OK so NaV₂S₁₀F has an ML-estimated minimum direct gap of 1.84 electron volts.